{"formula": "In2Ga4Al", "sg": "Cmmm", "xc": "ML-DFT (r2SCAN)", "predicted band gap [eV]": 0.00}
{"formula": "Hf7SiO16", "sg": "F-43m", "xc": "ML-DFT (r2SCAN)", "predicted band gap [eV]": 4.87}
{"formula": "Na2BeNb4O8", "sg": "R-3m", "xc": "ML-DFT (r2SCAN)", "predicted band gap [eV]": 1.68}
{"formula": "CsIr2Al9", "sg": "P4/mbm", "xc": "ML-DFT (r2SCAN)", "predicted band gap [eV]": 0.00}